Values estimated by a neural network (not simulated directly):

crystal	symmetry	functional	hole mass [m_e]
Ba3(B3O7)(NO3)	Pnma	ML-DFT (r2SCAN)	8